Surrogate-model predictions

| Crystal | Space group | System | Theory | Remark | Result |
|---|---|---|---|---|---|
| cubic gallium monoarsenide | - | vacancy–lithium defect pair (Vac_As–Li_i) | ML-HSE06 | shallow levels aren't counted | (−2/0) transition level above the valence band 1.24 eV |
| baddeleyite (zirconium(IV) oxide) | - | sulfur–vacancy defect pair (S_O–Vac_O) | estimated HSE06 | shallow levels aren't counted | (0/+1) donor level above the valence band 4.34 eV |
| 4H-carborundum | - | nitrogen–tin defect pair (N_C–Sn_Si) | ML-predicted HSE06 | shallow levels aren't counted | (−1/+1) transition level above the valence band 2.95 eV |
| beta-Si3N4 | P63/m | C on N's site next to Mg on Si's site | estimated HSE06 | shallow levels aren't counted | (−1/0) acceptor level above the valence band 1.43 eV |
| indium gallium zinc oxide | P2/m | aluminum–boron defect pair (Al_Ga–B_In), modeled as an ordered alloy | ML-HSE06 | shallow levels aren't counted | (0/+1) donor level above the valence band 0.35 eV |
| theta-aluminum(III) oxide | - | hafnium–sodium defect pair (Hf_Al–Na_Al) | ML-estimated HSE06 | shallow levels aren't counted | (0/+1) donor level above the valence band 0.83 eV |
| diamond (carbon) | - | potassium–potassium defect pair (K_i–K_i) | ML-predicted HSE06 | shallow levels aren't counted | (0/+2) transition level above the valence band 4.63 eV |
| cubic scandium sesquioxide | - | iodine–lanthanum defect pair (I_O–La_Sc) | estimated HSE06 | shallow levels aren't counted | (−1/+1) transition level above the valence band 4.96 eV |